Surrogate-model predictions

YF3 [Pnma], N migration by the vacancy mechanism, orthorhombic, on F's site, paired with a vacancy of F, charge +1 by ML-predicted HSE06 → migration barrier 0.86 eV
ordered zinc-blende In0.5Ga0.5As, Li diffusing interstitially, singly positive by surrogate HSE06 → migration barrier 0.47 eV
bixbyite yttrium sesquioxide, Cu diffusing interstitially, doubly positive by ML-r²SCAN → migration barrier 0.91 eV
GaN (gallium mononitride), Zr diffusing interstitially, doubly positive by ML-predicted r²SCAN → migration barrier 1.8 eV
monoclinic hafnium(IV) oxide, Te diffusing interstitially, net charge +4 by ML-r²SCAN → migration barrier 2.8 eV
ZnSe (zinc monoselenide), Pd diffusing interstitially, doubly positive by estimated r²SCAN → migration barrier 0.53 eV
β-gallium sesquioxide, vacancy-mediated Zn diffusion on the Ga sublattice, triply negative by surrogate r²SCAN → migration barrier 2.08 eV
bulk 2H-moly disulfide, Ru diffusing interstitially, net charge 0 by estimated r²SCAN → migration barrier 1.34 eV
Sc2O3 [Ia-3], As migration by the vacancy mechanism, bixbyite, on O's site, paired with a vacancy of O, charge +3 by ML-estimated HSE06 → migration barrier 2.15 eV
GaP (gallium monophosphide), vacancy-mediated C diffusion on the P sublattice, doubly negative by surrogate r²SCAN → migration barrier 2.64 eV
ZnO (zinc monoxide), vacancy-mediated Ga diffusion on the O sublattice, singly positive by ML-estimated HSE06 → migration barrier 2.33 eV
LaAlO3 [R-3c], Br migration by the interstitial mechanism, rhombohedral, charge +3 by ML-estimated HSE06 → migration barrier 2.07 eV
GaAs (gallium monoarsenide), S diffusing interstitially, doubly negative by ML-estimated r²SCAN → migration barrier 1.1 eV
tetragonal zirconium(IV) oxide, In diffusing interstitially, singly positive by ML-r²SCAN → migration barrier 1.27 eV
zircon-type ZrSiO4, Ge diffusing interstitially, doubly negative by surrogate r²SCAN → migration barrier 0.75 eV
SiO2 [P3221], B migration by the interstitial mechanism, α-quartz, charge +1 by ML-r²SCAN → migration barrier 1.43 eV
Si [Fd-3m], Cu migration by the interstitial mechanism, diamond-cubic, charge -1 by ML-predicted r²SCAN → migration barrier 0.51 eV
CdTe (cadmium(II) telluride), Cr diffusing interstitially, doubly positive by ML-estimated r²SCAN → migration barrier 0.66 eV
Y3Al5O12 [Ia-3d], Hf migration by the interstitial mechanism, garnet, charge +4 by estimated r²SCAN → migration barrier 1.63 eV
ZnTe (zinc telluride), C diffusing interstitially, doubly positive by estimated r²SCAN → migration barrier 0.67 eV
CaF2 [Fm-3m], Ge migration by the interstitial mechanism, fluorite-type, charge +2 by estimated HSE06 → migration barrier 1.62 eV
bulk 2H-tungsten(IV) selenide, Sn diffusing interstitially, doubly positive by estimated HSE06 → migration barrier 1.45 eV
corundum aluminum(III) oxide, As diffusing interstitially, net charge 0 by estimated HSE06 → migration barrier 1.51 eV
wurtzite beryllium monoxide, vacancy-mediated P diffusion on the Be sublattice, singly positive by ML-HSE06 → migration barrier 3.05 eV